Q: What does ML-r2SCAN give for tetragonal Sr-Zr-Pt-Sn compound Sr₂ZrPt₄Sn₃ (#115)?
A: The E_coh is 5.06 eV per atom.